# ML estimates for possibly hypothetical materials (not first-principles results)

Calculations on a Ga₀.₄₃₇₅In₀.₅₆₂₅As/AlSb₀.₈₁₂₅As₀.₁₈₇₅ heterostructure on GaSb(001) with ML-HSE06 + SOC (remark: this method failed a lab check) yield a conduction band discontinuity ΔEc (positive if higher in AlAs₀.₁₈₇₅Sb₀.₈₁₂₅) of 1.23 eV. Calculations on the (111) facet of Bi₄O₃(GaO₃)₂ [No. 14] with ML-DFT-r2SCAN yield a γ_surf of 0.54 J/m². With ML-PBEsol+U, we obtain for pyrochlore neodymium zirconium oxide an optical dielectric constant of 4.74. With ML-DFT-r2SCAN, we obtain for GaAl2CrS6 [C2/c] (at 300 K) an isotope-pure lattice thermal conductivity (LTC) of 3.4 W m-1 K-1. With ML-r²SCAN with hybrid band edges, we obtain for an amorphous Zr₀.₃Hf₀.₇O₂/GaN stack (remark: a learned potential made the glass; this method failed a lab check) a conduction band discontinuity ΔEc (positive if higher in Hf₀.₇Zr₀.₃O₂) of 1.67 eV. With ML-DFT-r2SCAN, we obtain for the (010) surface of GaSF [Pmn21] an ionization energy of 8.10 eV. Calculations on CsMgScF6 [Imma] with ML-DFT-r2SCAN yield an enthalpy of formation of -3.86 eV per atom. With ML-DFT-r2SCAN, we obtain for a Eu/3C-SiC (001) Schottky contact an energy per unit interface area of 0.99 J/m². Calculations on a Hg₀.₀₆₂₅Mg₀.₉₃₇₅Se₀.₆₂₅Te₀.₃₇₅/CdSe heterostructure on InP(001) with ML-HSE06 + SOC (remark: this method failed a lab check) yield a conduction band discontinuity ΔEc (positive if higher in CdSe) of -1.16 eV. Calculations on the Os (0001)/PdSe₂ monolayer contact with ML-r²SCAN+rVV10 yield a Wad (unrelaxed) of 3.63 J/m². Calculations on Cd5CuBO5 [I-4m2] with ML-DFT-r2SCAN yield a modulus of rigidity of 22.4 GPa. With ML-DFT-r2SCAN, we obtain for the (31-1) facet of neodymium platinum antimonide (Nd₃Pt₇Sb₄) [No. 12] an electron work function of 3.97 eV. With ML-r²SCAN with HSE06 band edges, we obtain for a Zr₅Si₃/β-Ga₂O₃ (-201) Schottky contact (remark: this method failed a lab check) an n-type barrier height of -0.22 eV. Calculations on amorphous La57Si27Al16 oxide with an ML model of a learned potential yield a density of 4.94 g cm⁻³. With ML-DFT-PBEsol, we obtain for a neutral C vacancy in HoNbC2 [R-3m] (C-rich) a formation enthalpy of 0.26 eV. Calculations on the (112) facet of Ti₂IrAg₂ intermetallic [No. 139] with ML-DFT (LDA) yield an electron work function of 4.27 eV. With ML-DFT-PBEsol, we obtain for iridium nickel copper silicide (IrNi₂CuSi₄) [No. 166] a bulk modulus B0 of 192 GPa. Calculations on magnesium at the antimony position (Mg_Sb) in diantimony triselenide [No. 12] with ML-r²SCAN+rVV10 with HSE06 band edges (remark: further charges may be stable) yield an E(0/-) - E_VBM of 0.00 eV. With ML-r²SCAN with HSE06 band edges, we obtain for a ZrGa₂/GaAs (110) Schottky contact (remark: this method failed a lab check) an n-type barrier height of 0.48 eV. With ML-DFT-HSE06, we obtain for yttrium oxide (Y₅O₄) [No. 166] a predicted band-gap energy of 0.00 eV. Calculations on BaSeF₆ [No. 5] with ML-DFT-r2SCAN yield an effective mass (holes) of 4.3 mₑ. With ML-DFT-r2SCAN, we obtain for BeSiB2N4 [I-42m] a bulk modulus B0 of 307 GPa. With ML-DFT-r2SCAN, we obtain for Al₅Cu₆Tl intermetallic [No. 71] an electrical resistivity at 300 K of 10.2 uOhm cm. With ML-r²SCAN+rVV10 with HSE06 band edges, we obtain for Ag₂GeS₃ (100) (Cmc2₁) with an In (101) (I4/mmm) overlayer (remark: this method failed a lab check) an n-type barrier height of 0.26 eV.